# Machine-learning estimates for materials that may not exist (not simulated directly)

Q: What does ML-r2SCAN+rVV10 with HSE06 band edges give for t-ZrO2(100) on monoclinic ZrSe3(001)?
A: The hole barrier from ZrO2 into ZrSe3 is -0.76 eV.

Q: What does ML-r2SCAN+rVV10 give for amorphous Si-Hf-O-N (cation ratio Si:Hf = 94:6, N/(N+O) = 0.67) (remark: a learned potential made the glass)?
A: The mass density is 3.32 g/cc.